Predictions of a model fitted to DFT for materials that may not exist (not first-principles results):

With ML-r2SCAN+rVV10, we obtain for the barium cadmium bismuth phosphide Ba2CdBiP [P2_1/m, monoclinic] (300 K) a four phonon percent of heat carrying phonons scattering of 10.
With ML-r2SCAN, we obtain for ordered Ba0.5Sr1.5Sn [Pmc2_1, orthorhombic] (300 K) a four phonon percent of heat carrying phonons scattering of 10.
Calculations on germanium tetrachloride [I4/mmm, tetragonal] (300 K) with ML-r2SCAN+rVV10 yield a four phonon percent of heat carrying phonons scattering of 29.
With ML-r2SCAN+rVV10, we obtain for ordered IrTe1.5Se1.5 [Pmn2_1, orthorhombic] (300 K) a four phonon percent of heat carrying phonons scattering of 3.1.